crystal	symmetry	case	theory	remark	result
I2Hf12O25	P1, no. 1	-	ML-HSE06	-	ε_∞ 4.43
BeHg4Se5	I-4, no. 82	interstitial hydrogen atom	ML-DD-RSH-CAM	further charges may be stable	trap level E_t − E_v (1+/0) 0.78 eV
ZrO2 covered by Ga3Ba	-	-	ML-r2SCAN	a learned potential made the glass	unrelaxed W_sep 1.65 J m-2
lithium chloride	P6/mcc, no. 192	-	ML-r²SCAN+rVV10, quasi-harmonic to first order	-	r²SCAN orientation-averaged coefficient of linear thermal expansion at 300 K 34.8 ppm/°C
Sr3RbO2(011) slab	Pmmn, no. 59	-	ML-r2SCAN	-	surface energy σ 0.23 J m-2
6H-SiC (000-1)–Mo3Ga interface	-	-	ML-r²SCAN with HSE06 band edges	this method failed a lab check	electron Schottky barrier 1.37 eV
InxGa1−xAs (x = 0.4375)/AlxGa1−xAs (x = 0.125) heterostructure, (001) orientation, at the in-plane lattice constant of InAs	-	-	ML-HSE06 + spin-orbit coupling	this method failed a lab check	VBM of In0.4375Ga0.5625As relative to Al0.125Ga0.875As -0.08 eV
Tm2S3	C2/m	-	ML-r²SCAN+rVV10	-	bulk modulus B 61 GPa
Al2O3 covered by largely disordered Mo3Sr	-	-	ML-r2SCAN	a learned potential made the glass	unrelaxed W_sep 3.21 J m-2
AlGaAs2 (001)–IrGa interface	-	-	ML-r²SCAN with HSE06 band edges	this method failed a lab check	electron Schottky barrier 0.90 eV
GaN (000-1)–NiSi2 interface	-	-	ML-r2SCAN	-	γ_int 1.21 J m-2
Li2OHCs	Pnma, no. 62	-	ML-r2SCAN	without LO-TO splitting	highest phonon wavenumber at q = 0 (without LO–TO splitting) 1217 1/cm
monolayer ZrSe2 on TiN(100)	-	-	ML-r²SCAN+rVV10	-	unrelaxed work of adhesion 1.00 J m-2
tetragonal TiAl3 (101) deposited on hexagonal LaBr3 (11-20)	-	-	ML-r²SCAN+rVV10	this method failed a lab check	ideal work of separation 0.41 J m-2
Sn5GeTe7	C2/m, no. 12	-	ML-HSE06	-	predicted band gap 0.00 eV
Na4Si5S8(116) slab	I-4m2, no. 119	-	ML-r2SCAN	-	valence band maximum below the vacuum level 4.68 eV
Tc3Mg2O	R-3m, no. 166	-	ML-r²SCAN, quasi-harmonic to first order	-	r²SCAN orientation-averaged coefficient of linear thermal expansion at 300 K 8.6 ppm/°C
a-YON (43.8 at.% Y, 37.1 at.% O and 19.1 at.% N)	-	-	ML-r²SCAN+rVV10	a learned potential made the glass	gravimetric density 5.01 g/cm³
ScKRb2Sb2	Ibam, no. 72	-	ML-r²SCAN+rVV10	-	average electron effective mass 2.04 m_e
GaMgSi(201) slab	Pnma, no. 62	-	ML-r2SCAN	-	work function Φ 3.92 eV
LuBi3O6	P21/m	-	ML-r²SCAN+U	-	bulk modulus B 69 GPa
monoclinic Nb2O5 (111) deposited on orthorhombic Pb3O4 (100)	-	-	ML-r²SCAN+rVV10	this method failed a lab check	ideal work of separation 0.88 J m-2
Y2TiB2	P4/mbm, no. 127	neutral missing boron atom, B-rich regime	ML-r2SCAN	-	energy of formation 1.78 eV
Nb2YO5N	P-3m1, no. 164	-	ML-r2SCAN	-	hole effective mass 2.01 m_e
InLa2H	P4/nmm, no. 129	-	ML-r2SCAN	without LO-TO splitting	highest phonon wavenumber at q = 0 (without LO–TO splitting) 716 1/cm
Sn2AgBaS4	Cmcm, no. 63	neutral missing sulfur atom, S-rich regime	ML-r2SCAN	-	energy of formation 1.02 eV
GeSi3O8	P3_221, no. 154	molybdenum on the germanium site, optimal growth conditions for forming the defect	ML-r²SCAN with HSE06 band edges	further charges may be stable	defect formation enthalpy with the Fermi energy at midgap 1.33 eV
perovskite Ti3AlC (100) deposited on cubic HfW2 (111), lattice match 3	-	-	ML-r²SCAN+rVV10	this method failed a lab check	ideal work of separation 5.36 J m-2
Hg2Cd6Te7S	P3, no. 143	neutral missing cadmium atom, Cd-rich regime	ML-r²SCAN+rVV10	-	energy of formation 2.39 eV
RbV2N7O6	P-1	-	ML-r2SCAN	-	total (electronic + ionic) dielectric constant 6.8
CaMg4Cd3O8	P63/mmc	O vacancy	ML-r²SCAN+rVV10 with HSE06 band edges	further charges may be stable	trap level E_t − E_v (0/1-) 3.42 eV
skutterudite CoSb3 (110) covered by monoclinic NbSb2 (20-1)	-	-	ML-r²SCAN+rVV10 with HSE06 band edges	this method failed a lab check	electron Schottky barrier 0.67 eV